{"formula": "melt-quenched amorphous silicon-nitrogen-oxygen-hydrogen (63 at.% Si, 23 at.% N, 6 at.% O and 8 at.% H, density 1.570 g/cm³)", "xc": "ML-r2SCAN+rVV10", "remark": "a learned potential made the glass", "formation energy [eV per atom]": -0.34}
{"formula": "melt-quenched amorphous Si-Na-Zn-O (cation ratio Si:Na:Zn = 67:28:5)", "xc": "ML-r2SCAN+rVV10", "remark": "a learned potential made the glass", "formation energy [eV per atom]": -2.78}
{"formula": "amorphous iron-tantalum-boron (69 at.% Fe, 14 at.% Ta and 17 at.% B)", "xc": "ML-r2SCAN meta-GGA", "remark": "a learned potential made the glass", "formation energy [eV per atom]": 0.05}
{"formula": "melt-quenched amorphous Lu-doped HfO₂ (20 cation % Lu)", "xc": "ML-r2SCAN+rVV10", "remark": "a learned potential made the glass", "formation energy [eV per atom]": -3.75}
{"formula": "melt-quenched amorphous Si/B-doped Al₂O₃ (18 cation % Si and 6 cation % B)", "xc": "ML-r2SCAN+rVV10", "remark": "a learned potential made the glass", "formation energy [eV per atom]": -3.11}
{"formula": "melt-quenched amorphous Ga-Zn-Sn-In-O (cation ratio Ga:Zn:Sn:In = 32:24:22:22)", "xc": "ML-r2SCAN+rVV10", "remark": "a learned potential made the glass", "formation energy [eV per atom]": -1.80}
{"formula": "melt-quenched amorphous Sr/Al-doped ZrO₂ (11 cation % Sr and 3 cation % Al)", "xc": "ML-r2SCAN+rVV10", "remark": "a learned potential made the glass", "formation energy [eV per atom]": -3.63}
{"formula": "melt-quenched amorphous La/Si-doped SnO₂ (18 cation % La and 5 cation % Si)", "xc": "ML-r2SCAN+rVV10", "remark": "a learned potential made the glass", "formation energy [eV per atom]": -2.14}